Task: estimate the ML-r²SCAN+rVV10 result for FrClBr3 in Cmc2_1.
Answer: effective hole mass 2.3 m0